| Crystal | Functional | Remark | Result |
|---|---|---|---|
| amorphous Y37As33Al30 oxynitride with 25% N | ML-r²SCAN | a learned potential made the glass | predicted energy gap including band tails 3.09 eV |
| amorphous GaAsSbSeS (atomic ratio Ga:As:Sb:Se:S = 9:31:10:6:44) | ML-r2SCAN+D3 | a learned potential made the glass | predicted band gap excluding tail states 1.69 eV |
| amorphous Te33Nb6Se61 | ML-r2SCAN+D3 | a learned potential made the glass | predicted band gap excluding tail states 1.13 eV |
| amorphous Si–Al–Y–O–N (21.9 at.% Si, 9.4 at.% Al, 7.8 at.% Y, 43.9 at.% O and 17.1 at.% N) | ML-HSE | a learned potential made the glass | predicted energy gap including band tails 4.58 eV |
| amorphous Si–Mg–Ti–Sc–O–N (14.7 at.% Si, 10.2 at.% Mg, 8.6 at.% Ti, 7.4 at.% Sc, 41.4 at.% O and 17.7 at.% N) | ML-HSE | a learned potential made the glass | predicted energy gap including band tails 3.41 eV |
| amorphous Al61P27Si12 oxide | ML-r²SCAN | a learned potential made the glass | predicted energy gap including band tails 4.55 eV |
| amorphous Si–Ta–Al–O (17.6 at.% Si, 9.5 at.% Ta, 5.6 at.% Al and 67.3 at.% O) | ML-HSE | a learned potential made the glass | predicted energy gap including band tails 4.96 eV |
| amorphous Sc–Y–Si–O (22.1 at.% Sc, 10.5 at.% Y, 6.2 at.% Si and 61.2 at.% O) | ML-HSE | a learned potential made the glass | predicted energy gap including band tails 5.27 eV |
| amorphous AsTeSe (atomic ratio As:Te:Se = 28:6:66) | ML-r2SCAN+D3 | a learned potential made the glass | predicted band gap excluding tail states 1.53 eV |
| amorphous GeSbTeSe (atomic ratio Ge:Sb:Te:Se = 9:27:30:34) | ML-r2SCAN+D3 | a learned potential made the glass | predicted band gap excluding tail states 1.26 eV |
| amorphous Sb oxynitride with 37% N | ML-HSE | a learned potential made the glass | predicted energy gap including band tails 2.48 eV |
| amorphous As34Sb7Te43Se16 | ML-HSE | a learned potential made the glass | predicted band gap excluding tail states 1.46 eV |
| amorphous Si–Sc–Al–O (26.1 at.% Si, 4.9 at.% Sc, 3.8 at.% Al and 65.2 at.% O) | ML-r²SCAN | a learned potential made the glass | predicted energy gap including band tails 4.49 eV |
| amorphous GaSiSeS (atomic ratio Ga:Si:Se:S = 8:14:57:21) | ML-r2SCAN+D3 | a learned potential made the glass | predicted band gap excluding tail states 1.73 eV |
| amorphous As62Al38 oxide | ML-r²SCAN | a learned potential made the glass | predicted energy gap including band tails 3.54 eV |
| amorphous Si82Y18 oxynitride with 20% N | ML-HSE | a learned potential made the glass | predicted energy gap including band tails 4.80 eV |